Estimates for ideal, clean interfaces

Compound  Functional  W_sep [J/m²]
CdS(0001)A [P63mc]/CuI(10-10) [P63mc]  ML-r2SCAN+rVV10  0.48
Ta5Si3(110) [I4/mcm]/Zr5Si3(10-10) [P63/mcm]  ML-r2SCAN+rVV10  3.96